Machine-learning estimates, not calculations

* zinc-blende GaAs [F-43m], Si on Ga's site next to interstitial Cr: ML-estimated HSE binding energy for Fermi energy at mid-gap (isolated defects minus complex) -0.13 eV
* 4H-carborundum [P63mc], antisite carbon on the silicon sublattice next to silicon-site zinc: ML-HSE (remark: shallow levels aren't counted) (0/−) charge transition level below the CBM 2.65 eV
* monoclinic ZrO2 [P21/c], Ba on Zr's site next to F on O's site: ML-HSE (remark: shallow levels aren't counted) (+/−) charge transition level above the VBM 1.44 eV
* monoclinic indium gallium zinc oxide (InGaZnO4) [P2/m], indium-site potassium next to a zinc monovacancy, alloy with ordered site occupancy: ML-predicted HSE binding energy for (K_In–V_Zn)⁻ formed from K_In²⁻ + V_Zn⁺ (isolated defects minus complex) 1.62 eV
* α-aluminum(III) oxide, aluminum-site tin next to aluminum-site yttrium: ML-HSE (remark: shallow levels aren't counted) (+/−) charge transition level above the VBM 5.73 eV
* indium monophosphide (InP), indium-site arsenic next to indium-site cadmium: surrogate HSE binding energy for Fermi energy at mid-gap (isolated defects minus complex) 0.6 eV
* germanium (Ge), beryllium interstitial next to the oxygen interstitial: ML-HSE binding energy for (Be_i–O_i)²⁺ formed from Be_i²⁺ + O_i⁰ (isolated defects minus complex) 0.58 eV
* monoclinic hafnium(IV) oxide [P21/c], hafnium-site boron next to a hafnium monovacancy: estimated HSE binding energy for Fermi energy at the conduction band edge (isolated defects minus complex) -0.28 eV
* ZnO [P63mc], N migration by the vacancy mechanism, wurtzite, on O's site, paired with a vacancy of O, charge -1: ML-predicted HSE migration barrier 2.92 eV
* elemental silicon (Si), vacancy-assisted diffusion of substitutional bismuth on silicon sites, q=0: ML-estimated HSE migration barrier 1.99 eV
* h-boron nitride, boron-site carbon next to the iron interstitial: ML-HSE binding energy for Fermi energy at the conduction band edge (isolated defects minus complex) 2.14 eV
* α-quartz silicon(IV) oxide, interstitial gallium diffusion, q=+1: ML-estimated HSE migration barrier 0.24 eV
* wurtzite GaN [P63mc], S on N's site next to Y on Ga's site: estimated HSE binding energy for neutral pair from neutral constituents (isolated defects minus complex) -0.15 eV
* SrTiO3 [I4/mcm], Y migration by the interstitial mechanism, tetragonal, charge +3: estimated r²SCAN migration barrier 1.62 eV
* aluminium nitride (AlN), aluminum-site calcium next to the nitrogen self-interstitial: ML-predicted HSE (remark: shallow levels aren't counted) (0/−) charge transition level above the VBM 2.76 eV
* diamond-cubic carbon, vacancy-assisted diffusion of substitutional nickel on carbon sites, q=0: ML-estimated HSE migration barrier 7.32 eV
* wurtzite beryllium monoxide [P63mc], beryllium-site calcium next to an oxygen monovacancy: ML-HSE binding energy for (Ca_Be–V_O)⁴⁻ formed from Ca_Be⁰ + V_O⁴⁻ (isolated defects minus complex) 2.7 eV
* gallium monophosphide (GaP), interstitial ruthenium diffusion, q=+3: surrogate r²SCAN migration barrier 1.45 eV
* sinoite (disilicon dinitride oxide), silicon-site aluminum next to the lithium interstitial: surrogate HSE binding energy for (Al_Si–Li_i)⁺ formed from Al_Si⁰ + Li_i⁺ (isolated defects minus complex) 0.34 eV
* β-gallium sesquioxide [C2/m], gallium-site scandium next to the vanadium interstitial: ML-HSE (remark: shallow levels aren't counted) (2+/+) charge transition level above the VBM 3.12 eV
* anatase titanium(IV) oxide, titanium-site lithium next to the sodium interstitial: ML-HSE (remark: shallow levels aren't counted) (2+/+) charge transition level below the CBM 2.79 eV
* zinc-blende AlAs [F-43m], Zn on Al's site next to interstitial H: ML-predicted HSE binding energy for (Zn_Al–H_i)²⁻ formed from Zn_Al⁻ + H_i⁻ (isolated defects minus complex) -0.46 eV
* HfZrO4 [Pc], Mn on Hf's site next to W on Hf's site, an ordered alloy: ML-estimated HSE binding energy for neutral pair from neutral constituents (isolated defects minus complex) 2.69 eV
* bixbyite In2O3 [Ia-3], Ca on In's site next to Ga on In's site: surrogate HSE binding energy for (Ca_In–Ga_In)⁺ formed from Ca_In⁺ + Ga_In⁰ (isolated defects minus complex) 0.43 eV